Source of all values: a machine-learned model estimating the named method's output, not calculations or measurements. Some random noise has been added.

The predicted relaxed separation energy per unit area for the Sr(111)/N-terminated ε-Fe2N-type Ta2N(-12-11) interface after the addition of S at 4.9 atoms per nm² (remark: this method has passed no lab check, and failed one on pairs that react), using ML-r2SCAN+rVV10, is 1.0 J/m².
Result for Au(001) deposited over 10.6 Mg atoms per square nanometre on SiO2(101) (α-cristobalite type) (remark: this method failed a lab check: a work of adhesion's change between two substrates), ML-r2SCAN+rVV10 level, work of separation: 0.6 J/m².
The table lists the ML-DFT (r2SCAN) impurity-modified work of separation for the Co(0001)-on-monoclinic tungsten trioxide-type WO3(001) interface carrying an amount of F equivalent to 2/3 ML (remark: not checked against measurements) as 0.10 J/m².
Going by ML-r2SCAN+rVV10, the relaxed interfacial work of separation for Mg(0001) bonded to anti-rutile-type Ti2N(111) with an amount of C equivalent to 1.14 ML in between (remark: this method has passed no lab check, and failed one on pairs that react) should be 2.2 J/m².
With the ML-r2SCAN+rVV10 functional, the relaxed separation energy per unit area for the TiN(001)/α-MoB-type MoB(112) interface after the addition of F impurities at 1.0e15 cm⁻² (remark: this method has passed no lab check, and failed one on pairs that react) works out to 1.4 J/m².
Estimated work of adhesion (energy per area to part the interface into relaxed surfaces, leaving the impurity where the energy is lower) for Pd(001) in contact with lithiophosphate-type Li3PO4(010) across an interface containing B at a dose of 6.9e14 cm^-2 (remark: this method failed a lab check: a work of adhesion's change between two substrates) (ML-r2SCAN+rVV10): 0.8 J/m².
We consider the Bi(0001)/MoN-terminated δ-MoN-type MoN(11-20) interface after the addition of 3.6e14 atoms/cm² of Cl (remark: not checked against measurements), for which the ML-DFT (r2SCAN) relaxed separation energy per unit area is 0.1 J/m².
The work of separation (relaxed separated slabs minus the joined interface, per unit area, with the impurity on its preferred side) for a film of Pt(001) on delafossite-type PdCoO2(01-12) with Mg at 8.7 atoms per nm² at the interface (remark: not checked against measurements), according to ML-DFT (r2SCAN), is 2.2 J/m².
Note that the ML-r2SCAN+rVV10 film-substrate work of separation (including relaxation, with the impurity remaining on the surface where it is more stable) for the Au(001)/rutile-type ZnF2(110) boundary decorated with C at an areal density of 3.9 nm^-2 (remark: this method failed a lab check: a work of adhesion's change between two substrates) is about 0.5 J/m².
